indium bismuthide on CdZnTe$_2$ (110) | ML-r2SCAN with HSE06 band edges (remark: this method failed a lab check) | n-type barrier height 0.72 eV
HfIn$_6$Ba$_7$O$_{18}$ (space group R$\bar{3}$), carriers: electrons | ML-HSE06 with spin-orbit coupling where it matters | m$_e$* 0.37 m₀
KBaCa5TlS7 (space group P1), at 300 K | ML-DFT-r2SCAN | κ$_{lat}$ without phonon-isotope scattering 1.78 W/(m·K)
Sc$_2$Ca$_4$AgNaO$_8$ (space group R$\bar{3}$m) | ML-DFT-r2SCAN | enthalpy of formation -3.00 eV per atom
AlGaZnS$_4$(101) surface (space group I$\bar{4}$) | ML-DFT-r2SCAN | surface energy γ 0.65 J/m^2
Hf$_2$O$_6$·Ag$_2$O (space group Cm) | ML-DFT-r2SCAN | bulk modulus B$_0$ 141 GPa
Zr5Si3 on β-Ga2O3(-201) | ML-r2SCAN with HSE06 band edges (remark: this method failed a lab check) | n-type barrier height -0.22 eV
amorphous Ba$_{0.53}$W$_{0.21}$Si$_{0.14}$La$_{0.12}$O$_x$ | ML-r2SCAN+rVV10 (remark: a learned potential made the glass) | density 5.55 g/cm³
amorphous Si-La-Sc-Ti-O-N (cation ratio Si:La:Sc:Ti = 36:36:23:5, N/(N+O) = 0.31) | ML-DFT-r2SCAN (remark: a learned potential made the glass) | formation energy -2.78 eV per atom
In$_4$GeAs$_2$Te (space group I$\bar{4}$2m) | ML-DFT-HSE06 | predicted energy band gap 0.43 eV
RhBr$_2$Cl bilayer | ML-r2SCAN+rVV10 (remark: this method failed a lab check) | W$_{sep}$ 0.224 J/m^2
KNiO$_4$ (space group P$\bar{1}$) | ML-DFT-r2SCAN | bulk modulus B$_0$ 35.8 GPa